Estimates for ideal, clean interfaces

Within ML-r²SCAN+rVV10, Im-3m K(110) on a P-3m1 NiTe2(0001) substrate is found to have a W_sep of 0.82 J m⁻². Within ML-r²SCAN+rVV10, Cmcm KCuO2(010) on a C2/c CaAl4O7(100) substrate is found to have a W_sep of 0.98 J m⁻². Within ML-r²SCAN+rVV10, I4/mcm W2B(101) on an Im-3m Mo(111) substrate is found to have a W_sep of 5.38 J m⁻². Within ML-r²SCAN+rVV10, I4/mcm CuAl2(110) on Cmcm BaPd(010) is found to have a W_sep of 1.54 J m⁻². Within ML-r²SCAN+rVV10, P6_3/mcm Y5Si3(10-10) on a Cmcm SnSe(010) substrate (remark: this method failed a lab check: work of separation) is found to have a W_sep of 1.81 J m⁻². Within ML-r²SCAN+rVV10, P-421c Pd4Se(100) on Fd-3m CoAl2O4(110) (remark: this method failed a lab check: work of separation) is found to have a W_sep of 1.62 J m⁻². Within ML-r²SCAN+rVV10, Cmcm YSi(010) on a P-6m2 GaSe(0001) substrate (remark: this method failed a lab check: work of separation) is found to have a W_sep of 0.84 J m⁻². R-3m PdCoO2(01-12) on a Fm-3m PmPo(100) substrate was studied in ML-r²SCAN+rVV10, where its W_sep equals 2.12 J m⁻². P2_1/c Mg3P2O8(011) on a Fm-3m ZrO2(110) substrate was studied in ML-r²SCAN+rVV10, where its W_sep equals 1.07 J m⁻². I4_1md TaP(001) on a Pm-3m LaPd3(100) substrate was studied in ML-r²SCAN+rVV10, where its W_sep equals 4.44 J m⁻². Within ML-r²SCAN+rVV10, P6_3/mmc Tl(0001) on an I4/mcm Ni2B(110) substrate is found to have a W_sep of 2.4 J m⁻². Within ML-r²SCAN+rVV10, C2/m Hf2Te(100) on R-3m Bi2Se3(0001) (remark: this method failed a lab check: work of separation) is found to have a W_sep of 1.21 J m⁻². P4/nmm InBi(001) on a Pnma CaTiO3(010) substrate was studied in ML-r²SCAN+rVV10 (remark: this method failed a lab check: work of separation), where its W_sep equals 0.43 J m⁻². Within ML-r²SCAN+rVV10, Cmcm ScSi(111) on a R-3c Ti2O3(01-12) substrate is found to have a W_sep of 1.73 J m⁻². Fm-3m LaMg3(111) on a Fm-3m NiSi2(111) substrate was studied in ML-r²SCAN+rVV10, where its W_sep equals 2.46 J m⁻². P6_3/mmc PtSn(10-10) on a Pm-3m BaSnO3(100) substrate was studied in ML-r²SCAN+rVV10 (remark: this method failed a lab check: work of separation), where its W_sep equals 1.4 J m⁻². P4/mmm MnPt(110) on an Im-3m Na(110) substrate was studied in ML-r²SCAN+rVV10, where its W_sep equals 1.59 J m⁻². Pmmn Ag3Sn(100) on a Pm-3m LaB6(111) substrate was studied in ML-r²SCAN+rVV10, where its W_sep equals 1.3 J m⁻². Within ML-r²SCAN+rVV10, P6/mmm ZrB2(0001) on a Pm-3m SrMg(100) substrate is found to have a W_sep of 3.38 J m⁻². Within ML-r²SCAN+rVV10, Fd-3m C(100) on a P6_3/mmc Sc2O2S(0001) substrate is found to have a W_sep of 2.18 J m⁻². Im-3m W(100) on an I-42d AgAlS2(110) substrate was studied in ML-r²SCAN+rVV10 (remark: this method failed a lab check: work of separation), where its W_sep equals 2.73 J m⁻². Within ML-r²SCAN+rVV10, Im-3m Li(110) on a P4/nmm TaMoN(001) substrate is found to have a W_sep of 1.58 J m⁻². Fm-3m Pt(110) on Pnnm In4Te3(010) was studied in ML-r²SCAN+rVV10 (remark: this method failed a lab check: work of separation), where its W_sep equals 1.87 J m⁻². Within ML-r²SCAN+rVV10, P6_3/mmc Hf(0001) on an Im-3m V(111) substrate is found to have a W_sep of 4.17 J m⁻².